Surrogate-model predictions

[estimated r2SCAN+rVV10] cubic PbTe(100) on a cubic BaSnO3(100) substrate: work of separation = 0.8 J/m²
[estimated r2SCAN+rVV10] AgMg(110) bonded to HfC(110) (rock salt type) (remark: this method has passed no lab check, and failed one on pairs that react): work of separation = 2.8 J/m²
[estimated r2SCAN+rVV10] cubic ZnSe(100) on a trigonal SrMg2Sb2(0001) substrate: work of separation = 0.8 J/m²
[estimated r2SCAN+rVV10] hexagonal AuSn(10-10) on a trigonal CaMg2As2(10-11) substrate (remark: this method failed a lab check: work of separation): work of separation = 0.9 J/m²
[estimated r2SCAN+rVV10] β-W(100) on a hexagonal LaCu2(0001) substrate: work of separation = 4 J/m²
[estimated r2SCAN+rVV10] hexagonal BaAg5(0001) on an AlB2-type ThNi2(10-11) substrate: work of separation = 2.1 J/m²
[estimated r2SCAN+rVV10] P63/mmc Hf2S(0001) on Pm-3m SrHg(110): work of separation = 2.1 J/m²
[estimated r2SCAN+rVV10] Pt3Sn(111) bonded to B-terminated ScB2(11−21) (aluminium diboride type) (remark: this method has passed no lab check, and failed one on pairs that react): work of separation = 3.8 J/m²
[estimated r2SCAN+rVV10] bcc Li(100) on a hexagonal Pt2B(0001) substrate: work of separation = 2.9 J/m²
[estimated r2SCAN+rVV10] cubic Xe(111) on a trigonal ZrS2(0001) substrate: work of separation = 0.1 J/m²
[estimated r2SCAN+rVV10] P-6m2 TaN(10-10) on I4/mcm Ta2Si(211): work of separation = 3 J/m²
[estimated r2SCAN+rVV10] Im-3m Ta(110) on P6/mmm SrAg5(11-21): work of separation = 2.7 J/m²
[estimated r2SCAN+rVV10] I4122 CdAs2(100) on P-421m BaTe3(100): work of separation = 0.8 J/m²
[estimated r2SCAN+rVV10] orthorhombic V3B4(112) on a hexagonal MgB2(0001) substrate: work of separation = 4.7 J/m²
[estimated r2SCAN+rVV10] cubic NaBr(110) on a tetragonal LaCuOSe(102) substrate: work of separation = 0.6 J/m²
[estimated r2SCAN+rVV10] orthorhombic Ag3PS4(100) on a rock-salt MgO(100) substrate: work of separation = 0.6 J/m²
[estimated r2SCAN+rVV10] hexagonal TaB2(10-12) on a tetragonal AgInS2(101) substrate (remark: this method failed a lab check: work of separation): work of separation = 2.6 J/m²
[estimated r2SCAN+rVV10] hexagonal Cr2AlC(10-10) on a tetragonal PdHg(110) substrate: work of separation = 1.7 J/m²
[estimated r2SCAN+rVV10] triclinic Te3SeO8(001) on a rhombohedral RbNdO2(0001) substrate: work of separation = 0.5 J/m²
[estimated r2SCAN+rVV10] Fd-3m ZnAl2O4(100) on I4/mmm Ca2ZnN2(001): work of separation = 1.6 J/m²
[estimated r2SCAN+rVV10] trigonal TiSe2(0001) on a cubic HfW2(111) substrate: work of separation = 2.6 J/m²
[estimated r2SCAN+rVV10] Fm-3m Co2FeAl(100) on Fm-3m Co2MnSi(110): work of separation = 4.6 J/m²
[estimated r2SCAN+rVV10] P6/mmm TaB2(10-11) on P6/mmm SrPd5(10-10): work of separation = 3.5 J/m²
[estimated r2SCAN+rVV10] tetragonal Zr3Te(110) on a cubic NiMnSb(110) substrate: work of separation = 3.3 J/m²
[estimated r2SCAN+rVV10] cubic ZrRu(110) on a marcasite-type OsSb2(010) substrate (remark: this method failed a lab check: work of separation): work of separation = 2.5 J/m²
[estimated r2SCAN+rVV10] Co(0001) bonded to HfGeO4(001) (scheelite type) (remark: this method failed a lab check: a work of adhesion's change between two substrates): work of separation = 1.2 J/m²
[estimated r2SCAN+rVV10] Pm-3m TiTc(100) on I41md NbAs(101): work of separation = 4.5 J/m²
[estimated r2SCAN+rVV10] tetragonal Mo5Si3(100) on a monoclinic ZnWO4(010) substrate (remark: this method failed a lab check: work of separation): work of separation = 1.4 J/m²
[estimated r2SCAN+rVV10] hexagonal Zr(10-10) on a tetragonal HfO2(101) substrate (remark: this method failed a lab check: work of separation): work of separation = 2 J/m²
[estimated r2SCAN+rVV10] hexagonal Ti(10-11) on a cubic MgAu(110) substrate: work of separation = 2.9 J/m²
[estimated r2SCAN+rVV10] hexagonal WC(11-20) on a L12 ThRh3(100) substrate: work of separation = 5.1 J/m²
[estimated r2SCAN+rVV10] trigonal PtSe2(0001) on a fcc Ni(111) substrate: work of separation = 2 J/m²